Predictions of a model fitted to DFT for materials that may not exist

Calculations on CeGe3N5 (space group #19) (at a temperature of 300 K) with ML-r2SCAN meta-GGA yield a median mean free path of heat carriers of 76 nm.